Estimated by a model fitted to DFT

At the ML-estimated r2SCAN+rVV10 level, the orthorhombic Sr<sub>2</sub>Ge(100)/pyroxene-type BiGaO<sub>3</sub>(100) interface shows an interfacial work of separation of 1.5 J m⁻².
According to ML-estimated r2SCAN+rVV10, Pbcn W2C(101) on P63/mmc Tl(10-11) has an interfacial work of separation of 2.23 J m⁻².
At the ML-estimated r2SCAN+rVV10 level, the cubic InP(111)B/cubic GeTe(111) interface shows an interfacial work of separation of 1.07 J m⁻².
According to ML-estimated r2SCAN+rVV10, the orthorhombic CaCl<sub>2</sub>(100)/trigonal ZrSe<sub>2</sub>(0001) interface has an interfacial work of separation of 0.11 J m⁻².
According to ML-estimated r2SCAN+rVV10, the monoclinic As<sub>2</sub>Se<sub>3</sub>(010)/tetragonal Ba<sub>2</sub>ZnN<sub>2</sub>(001) interface has an interfacial work of separation of 0.78 J m⁻².
At the ML-estimated r2SCAN+rVV10 level, the PbFCl-type BaHBr(001)/cubic CdF<sub>2</sub>(111) interface shows an interfacial work of separation of 0.5 J m⁻².
At the ML-estimated r2SCAN+rVV10 level, Fm-3m Ag(111) on Fd-3m Si(100) (remark: this method failed a lab check: work of separation) shows an interfacial work of separation of 2.04 J m⁻².
At the ML-estimated r2SCAN+rVV10 level, the tetragonal MoSi<sub>2</sub>(001)/fcc Pd(110) interface shows an interfacial work of separation of 4.74 J m⁻².
According to ML-estimated r2SCAN+rVV10, the hexagonal Ti<sub>5</sub>Si<sub>3</sub>(0001)/C15 YRh<sub>2</sub>(100) interface has an interfacial work of separation of 4.4 J m⁻².
At the ML-estimated r2SCAN+rVV10 level, the cubic Ca(100)/fcc Au(111) interface shows an interfacial work of separation of 2.77 J m⁻².
At the ML-estimated r2SCAN+rVV10 level, Cmce CoGe2(110) on P6322 SrTa4O11(10-12) (remark: this method failed a lab check: work of separation) shows an interfacial work of separation of 1.3 J m⁻².
At the ML-estimated r2SCAN+rVV10 level, the L12 NbRh<sub>3</sub>(110)/orthorhombic Pd<sub>3</sub>S(001) interface shows an interfacial work of separation of 3.84 J m⁻².
According to ML-estimated r2SCAN+rVV10, P-4m2 AlGaAs2(100) [zincblende (110)] on P31c Si3N4(10-10) has an interfacial work of separation of 1.81 J m⁻².
According to ML-estimated r2SCAN+rVV10, Pnma ZrGe(001) on Pm-3m NdCd(110) has an interfacial work of separation of 2.06 J m⁻².
At the ML-estimated r2SCAN+rVV10 level, Amm2 BaTiO3(100) on Immm RbO(001) shows an interfacial work of separation of 0.66 J m⁻².
At the ML-estimated r2SCAN+rVV10 level, the cubic YH<sub>2</sub>(110)/MAX-phase Ti<sub>2</sub>AlN(0001) interface shows an interfacial work of separation of 1.98 J m⁻².
At the ML-estimated r2SCAN+rVV10 level, the tetragonal AgAlSe<sub>2</sub>(101)/tetragonal MgSiAs<sub>2</sub>(101) interface shows an interfacial work of separation of 0.97 J m⁻².
At the ML-estimated r2SCAN+rVV10 level, the rhombohedral Ba<sub>2</sub>PCl(10-14)/trigonal SnSe<sub>2</sub>(0001) interface shows an interfacial work of separation of 0.65 J m⁻².
At the ML-estimated r2SCAN+rVV10 level, the cubic InAs(110)/cubic TiPtGe(110) interface shows an interfacial work of separation of 2.36 J m⁻².
At the ML-estimated r2SCAN+rVV10 level, P63/mmc Tc(10-11) on Pnna BiNbO4(010) (remark: this method failed a lab check: work of separation) shows an interfacial work of separation of 1.7 J m⁻².
At the ML-estimated r2SCAN+rVV10 level, the Mn5Si3-type Y<sub>5</sub>Si<sub>3</sub>(10-10)/fcc Cu(100) interface shows an interfacial work of separation of 3.03 J m⁻².
At the ML-estimated r2SCAN+rVV10 level, the cubic Ir(100)/hexagonal NbSe<sub>2</sub>(0001) interface shows an interfacial work of separation of 2.04 J m⁻².
According to ML-estimated r2SCAN+rVV10, the cubic Fe(110)/TiSi<sub>2</sub>(001) [Fddd] interface has an interfacial work of separation of 4.91 J m⁻².
According to ML-estimated r2SCAN+rVV10, Fm-3m PtIn2(111) on Fm-3m ZrN(100) has an interfacial work of separation of 1.45 J m⁻².